Estimates from a network trained on simulations for real and hypothetical materials.

When single-layer MoSSe (S side down) in contact with Ga(010) is calculated with ML-r²SCAN+rVV10 with HSE06 band edges (remark: this method failed a lab check), the Schottky barrier height for electrons is 0.42 eV.